Surrogate-model predictions

zinc-blende Si0.5Ge0.5, Sn substituting for Si complexed with As substituting for Ge, ordered mixed crystal
functional: ML-HSE06
binding energy (positive if they attract) (between neutral defects): 0.13 eV

c-elemental silicon, Ge–vacancy pair
functional: surrogate HSE06
binding energy (positive if they attract) (Ge_Si(0) + v_Si(0) → Ge_Si–v_Si(0)): 0.43 eV

monoclinic zirconium(IV) oxide (space group P2_1/c, monoclinic), In substituting for Zr complexed with Ba substituting for Zr
functional: ML-estimated HSE06
binding energy (positive if they attract) (Ba_Zr(0) + In_Zr(-1) → Ba_Zr–In_Zr(-1)): 0.82 eV

magnesium monoxide (space group Fm-3m, cubic), Nb substituting for Mg complexed with Ga substituting for Mg
functional: ML-estimated HSE06
binding energy (positive if they attract) (Ga_Mg(+1) + Nb_Mg(+3) → Ga_Mg–Nb_Mg(+4)): -1.04 eV

monoclinic gallium sesquioxide, Mo substituting for Ga complexed with C substituting for O
functional: surrogate HSE06
binding energy (positive if they attract) (between neutral defects): 0.9 eV

InGaZnO4 (space group P2/m), Fe on Ga's site next to Sn on In's site, an ordered alloy
functional: ML-HSE06
binding energy (positive if they attract) (Fe_Ga(0) + Sn_In(+1) → Fe_Ga–Sn_In(+1)): -0.02 eV

2H-tungsten(IV) sulfide (space group P6_3/mmc, hexagonal), vanadium at an interstitial site complexed with Ti substituting for W
functional: ML-HSE06
binding energy (positive if they attract) (Fermi level at the valence band's top): 1.42 eV

wurtzite aluminium nitride (space group P6_3mc, hexagonal), Sb substituting for Al complexed with Hf substituting for Al
functional: ML-estimated HSE06
binding energy (positive if they attract) (Hf_Al(+1) + Sb_Al(0) → Hf_Al–Sb_Al(+1)): 0.52 eV

α-aluminum(III) oxide, O-site vacancy complexed with Mn substituting for Al
functional: ML-predicted HSE06
binding energy (positive if they attract) (Mn_Al(-1) + v_O(0) → Mn_Al–v_O(-1)): 0.85 eV

monoclinic hafnium(IV) oxide, Ni at an interstitial site complexed with a Hf-site vacancy
functional: ML-predicted HSE06
binding energy (positive if they attract) (v_Hf(-2) + Ni_i(+2) → v_Hf–Ni_i(0)): 4.2 eV

ordered Hf0.5Zr0.5O2 (space group Pc, monoclinic), C at an interstitial site complexed with W substituting for Hf, ordered mixed crystal
functional: ML-estimated HSE06
binding energy (positive if they attract) (W_Hf(-3) + C_i(-2) → W_Hf–C_i(-5)): 0.34 eV

hafnium(IV) silicate (space group I4_1/amd, tetragonal), P substituting for Si complexed with Cu substituting for Si
functional: estimated HSE06
binding energy (positive if they attract) (Cu_Si(-2) + P_Si(+1) → Cu_Si–P_Si(-1)): 0.7 eV

4H-carborundum, N at an interstitial site complexed with Hf substituting for Si
functional: ML-estimated HSE06
binding energy (positive if they attract) (Hf_Si(0) + N_i(0) → Hf_Si–N_i(0)): 0.57 eV

zinc-blende ZnS, Be at an interstitial site complexed with N substituting for S
functional: ML-predicted HSE06
binding energy (positive if they attract) (Fermi level at the conduction band's bottom): 0.37 eV

h-boron nitride, F at an interstitial site complexed with C substituting for N
functional: surrogate HSE06
binding energy (positive if they attract) (Fermi level at the conduction band's bottom): -0.87 eV

wurtzite gallium mononitride (space group P6_3mc, hexagonal), Te substituting for N complexed with Ca substituting for Ga
functional: ML-estimated HSE06
binding energy (positive if they attract) (Ca_Ga(+1) + Te_N(+2) → Ca_Ga–Te_N(+3)): 1.65 eV